Learned estimates of DFT results for known or invented materials (not first-principles results)

We ran ML-DFT-r2SCAN on Ca2Au3Sn in Pmm2 and found that its estimated band gap with spin-orbit coupling is 0.0 eV.